Output of a DFT surrogate for materials that may not exist:

We ran ML-r2SCAN with HSE06 band edges on Al on Li's site in Li2PdO2 (space group Immm) (in the growth that favours it most) (remark: further charges may be stable) and found that its midgap formation energy is 3.24 eV. When the (112) facet of GaW2Mo (space group Immm) is calculated with ML-DFT (r2SCAN), the surface energy γ is 2.68 J m-2. When a film of Pm-3n Nb3Sn(100) on Fm-3m CaO(100) is calculated with ML-r2SCAN+rVV10 with HSE06 band edges (remark: this method failed a lab check), the n-SBH is 1.49 eV. When SrAg2SiS4 (space group I222) is calculated with ML-r2SCAN+rVV10, the shear modulus of elasticity is 20.1 GPa. When a Tb/AlSb(110) Schottky contact is calculated with ML-DFT (r2SCAN), the specific interface energy γ_i is -1.78 J m-2. We ran ML-r2SCAN+rVV10 with HSE06 band edges on R-3m TlBiS2(10-14)/Pnma Ca3AsN(100) and found that its band offset VBM(TlBiS2) − VBM(Ca3AsN) is -0.54 eV. We ran ML-DFT (r2SCAN) on Va_C[0] in Mn3ScC4 (space group Pm-3m) (C-rich) and found that its formation energy E_f is -0.42 eV. When LaFeZnAl2 (space group P4/mmm) is calculated with ML-DFT (r2SCAN), the shear modulus of elasticity is 51 GPa.